# Learned estimates of DFT results for known or invented materials (not calculations)

crystal	symmetry	case	theory	remark	result
Ra4Sb4Se11	Pnnm	Ra on Se's site, in the growth that favours it most	ML-r2SCAN with HSE06 band edges	further charges may be stable	formation energy (E_F = E_g/2) 2.87 eV
MgMoTeO6	#18	P atom occupying a Te lattice site (P_{Te}), under the most favorable growth conditions for the defect	ML-r2SCAN+rVV10 with HSE06 band edges	further charges may be stable	formation energy (E_F = E_g/2) 2.28 eV
AgInSeS	Cc	Pr on Ag's site, in the growth that favours it most	ML-r2SCAN+rVV10 with HSE06 band edges	further charges may be stable	formation energy (E_F = E_g/2) 1.90 eV
Cu3W2O9	#15	F atom occupying an O lattice site (F_{O}), under the most favorable growth conditions for the defect	ML-r2SCAN with HSE06 band edges	further charges may be stable	formation energy (E_F = E_g/2) 0.33 eV
LaRhO3	#62	N atom occupying an O lattice site (N_{O}), under the most favorable growth conditions for the defect	ML-r2SCAN with HSE06 band edges	further charges may be stable	formation energy (E_F = E_g/2) 2.70 eV
ordered GaSb0.75P0.25	#215	Sb-on-Ga antisite (Sb_{Ga}), under the most favorable growth conditions for the defect	ML-r2SCAN+rVV10 with HSE06 band edges	further charges may be stable	formation energy (E_F = E_g/2) 1.55 eV
Ba4Nb2TeO12	R3m	Ni on O's site, in the growth that favours it most	ML-r2SCAN with HSE06 band edges	further charges may be stable	formation energy (E_F = E_g/2) 3.43 eV
Lu12FeTa3O28	C2	Lu vacancy, in the growth that favours it most	ML-r2SCAN with HSE06 band edges	further charges may be stable	formation energy (E_F = E_g/2) 4.28 eV
MgIn2GeAs4	#121	Mg-on-In antisite (Mg_{In}), under the most favorable growth conditions for the defect	ML-r2SCAN+rVV10 with HSE06 band edges	further charges may be stable	formation energy (E_F = E_g/2) 0.47 eV
As8S9	#13	Se atom occupying an As lattice site (Se_{As})	an ML model of the study of a defect (r2SCAN+rVV10, against HSE06's band edges)	further charges may be stable	ΔH_f of the defect at E_F = E_VBM + E_g/2 in its most favorable growth limit 1.16 eV
Rb5Bi3Sb2Se10	R3	interstitial Rb, in the growth that favours it most	ML-r2SCAN with HSE06 band edges	further charges may be stable	formation energy (E_F = E_g/2) 1.64 eV
Ba3Sc2O6	#20	interstitial H atom (H_{i}), under the most favorable growth conditions for the defect	ML-r2SCAN with HSE06 band edges	further charges may be stable	formation energy (E_F = E_g/2) 0.52 eV
As2Te3	#12	C atom occupying a Te lattice site (C_{Te}), under the most favorable growth conditions for the defect	ML-r2SCAN+rVV10 with HSE06 band edges	further charges may be stable	formation energy (E_F = E_g/2) 3.30 eV
NaScSe2	P3m1	Na on Sc's site, in the growth that favours it most	ML-r2SCAN with HSE06 band edges	further charges may be stable	formation energy (E_F = E_g/2) 0.19 eV
HfSe2	#164	Cu atom occupying a Hf lattice site (Cu_{Hf}), under the most favorable growth conditions for the defect	ML-r2SCAN+rVV10 with HSE06 band edges	further charges may be stable	formation energy (E_F = E_g/2) 1.11 eV
Al2SnS4	P43212	interstitial Al, in the growth that favours it most	ML-r2SCAN+rVV10 with HSE06 band edges	further charges may be stable	formation energy (E_F = E_g/2) 2.30 eV